trigonal NiZnNa2Mg [P3m1, trigonal] by ML-r2SCAN meta-GGA → second-order elastic constant C12 24 GPa
tetragonal Ni2OSe [I-42d, tetragonal] by ML-r2SCAN meta-GGA → second-order elastic constant C12 87 GPa
Ag6AuSn [P-6m2] by ML-r2SCAN meta-GGA → second-order elastic constant C12 87 GPa
orthorhombic Ga2Mg2O5 [Pbam, orthorhombic] by ML-r2SCAN meta-GGA → second-order elastic constant C12 119 GPa
monoclinic InRbTeSe [Cc, monoclinic] by ML-r²SCAN+rVV10 and r²SCAN → second-order elastic constant C12 14 GPa
Mn10In4GaCu3O30 [P1] by ML-r²SCAN+U → second-order elastic constant C12 118 GPa
LiSbS2 [Pnma] by ML-r2SCAN meta-GGA → second-order elastic constant C12 16 GPa
Sc8O3N [R-3m] by ML-r2SCAN meta-GGA → second-order elastic constant C12 63 GPa
Mg6Zn2N [Fm-3m] by ML-r2SCAN meta-GGA → second-order elastic constant C12 44 GPa
Na2Al8Ga4Ni9Pt3 [P3m1] by ML-r2SCAN meta-GGA → second-order elastic constant C12 85 GPa
Mg4NbSn2Se3S [P-1] by ML-r²SCAN+rVV10 → second-order elastic constant C12 39 GPa
triclinic Fe3Mn5Eu7SrO23 [P1, triclinic] by ML-r²SCAN+U → second-order elastic constant C12 109 GPa
cubic ZrMn2Sb [Fm-3m, cubic] by ML-r2SCAN meta-GGA → second-order elastic constant C12 94 GPa
tetragonal Al4Au3CuSr2 [P-4m2, tetragonal] by ML-r2SCAN meta-GGA → second-order elastic constant C12 42 GPa
orthorhombic InLaSrN [Cmcm, orthorhombic] by ML-r²SCAN+rVV10 → second-order elastic constant C12 30 GPa
Sm3IO7 [Cmcm] by ML-r2SCAN meta-GGA → second-order elastic constant C12 84 GPa
rhombohedral Ga3Pt2 [R-3m, rhombohedral] by ML-r2SCAN meta-GGA → second-order elastic constant C12 125 GPa
monoclinic Zr8Ca2Si5Ge5 [C2, monoclinic] by ML-r2SCAN meta-GGA → second-order elastic constant C12 65 GPa
orthorhombic Au3MgY2 [Cmmm, orthorhombic] by ML-r2SCAN meta-GGA → second-order elastic constant C12 69 GPa
monoclinic Ti2HfSc3As6 [C2/m, monoclinic] by ML-r2SCAN meta-GGA → second-order elastic constant C12 50 GPa
hexagonal Ni2Zr10Ge11 [P-62m, hexagonal] by ML-r2SCAN meta-GGA → second-order elastic constant C12 94 GPa
cubic V3Mn8Ta4Sc [Fm-3m, cubic] by ML-r2SCAN meta-GGA → second-order elastic constant C12 63 GPa
monoclinic BeH4Se4O4 [C2, monoclinic] by ML-r2SCAN meta-GGA → second-order elastic constant C12 13 GPa
rhombohedral Zr5C4N [R-3m, rhombohedral] by ML-r2SCAN meta-GGA → second-order elastic constant C12 117 GPa
orthorhombic RhCuTeS4 [Imma, orthorhombic] by ML-r2SCAN meta-GGA → second-order elastic constant C12 55 GPa
CrMn3B8 [Pmmm] by ML-r2SCAN meta-GGA → second-order elastic constant C12 110 GPa
rhombohedral Pt7Cu2Ca3 [R-3m, rhombohedral] by ML-r2SCAN meta-GGA → second-order elastic constant C12 108 GPa
tetragonal InZrHf2RbSe8 [P-4, tetragonal] by ML-r²SCAN+rVV10 → second-order elastic constant C12 16 GPa
triclinic Ni5O10As2 [P-1, triclinic] by ML-r2SCAN meta-GGA → second-order elastic constant C12 96 GPa
YRh4Au3 [P1] by ML-r2SCAN meta-GGA → second-order elastic constant C12 136 GPa
MnLiAl2 [P4/mmm] by ML-r2SCAN meta-GGA → second-order elastic constant C12 31 GPa
orthorhombic In4Au3K [Pnma, orthorhombic] by ML-r2SCAN meta-GGA → second-order elastic constant C12 41 GPa